Estimates, from a fitted model

Columns: ML-estimated modulus of elasticity [GPa]; ML-estimated formation enthalpy [eV per atom]; ML-estimated Debye temperature [kelvins]; ML-estimated room-temperature thermal conductivity [W/(m K)]
Ba₆BiGa₅ | 42 -0.58 177 1.9
Ti₀.₃₆Ta₀.₄₂₁₄Nb₀.₀₀₈₆H₀.₂₁B | 490 -0.85 692 47
Cd₂H₄O₉P₂ (P2₁/c) | 66 -1.80 365 2.0
Al₉CeCo₂ | 170 -0.43 468 24
Cu₆Ge₅ | 120 -0.02 335 37
Zr₀.₉₈V₀.₀₂B₂ | 518 -1.06 929 110
Ni₃.₉₉Al₅Ru₀.₀₁Pt | 180 -0.74 411 48
Fe₃.₅₆Ge₀.₄₄N₀.₉₅ | 190 -0.10 407 6.5